Machine-learning estimates, not calculations

Crystal	Theory	Remark	Ideal work of separation [J/m^2]
TiAl(101) bonded to lithium metasilicate-structured Li$_2$SiO$_3$(100)	ML-estimated r2SCAN+rVV10	this method failed a lab check: a work of adhesion's change between two substrates	0.64
NbP(001) [I4$_1$md] on top of SnSe(010) [Cmcm]	ML-estimated r2SCAN+rVV10	this method failed a lab check: work of separation	2.51
Co$_2$B(211) [I4/mcm] on top of ZrO$_2$(100) [P4$_2$/nmc]	ML-estimated r2SCAN+rVV10	this method failed a lab check: work of separation	1.5
CaCd$_2$P$_2$(0001) [P-3m1] on top of TaON(100) [P2$_1$/c]	ML-estimated r2SCAN+rVV10	-	0.72
LuPd(110) [Pm-3m] on top of SnS(100) [Pnma]	ML-estimated r2SCAN+rVV10	this method failed a lab check: work of separation	1.4
Fd-3m YPt2(111) on C2/m NbSb2(10-1)	ML-estimated r2SCAN+rVV10	-	2.43
Fm-3m Al(100) on P63/mmc Sr(0001)	ML-estimated r2SCAN+rVV10	-	1.57
AcH$_2$(111) [Fm-3m] on top of Cu(110) [Fm-3m]	ML-estimated r2SCAN+rVV10	-	2.17
CoAl(110) on Sb2O3(100) (valentinite structure)	ML-estimated r2SCAN+rVV10	this method failed a lab check: a work of adhesion's change between two substrates	0.69
Ta$_2$N(10-10) [P-31m] on top of LiTl(110) [Pm-3m]	ML-estimated r2SCAN+rVV10	-	2.29
BaPd(010) [Cmcm] on top of Ti(0001) [P6$_3$/mmc]	ML-estimated r2SCAN+rVV10	-	2.05
BaMoO$_3$(110) [Pm-3m] on top of Pt$_2$Si(101) [I4/mmm]	ML-estimated r2SCAN+rVV10	-	1.24
Ir(001) on C-ended Ti3AlC(001) (antiperovskite structure)	ML-estimated r2SCAN+rVV10	this method has passed no lab check, and failed one on pairs that react	5.27
PtCoO$_2$(11-20) [R-3m] on top of Ti$_2$GaN(0001) [P6$_3$/mmc]	ML-estimated r2SCAN+rVV10	-	4.77
YRh$_2$(110) [Fd-3m] on top of Sr$_2$SnS$_4$(100) [Ama2]	ML-estimated r2SCAN+rVV10	this method failed a lab check: work of separation	2.11
NiSi(111) [Pnma] on top of Ag$_2$F(01-11) [P-3m1]	ML-estimated r2SCAN+rVV10	-	2.31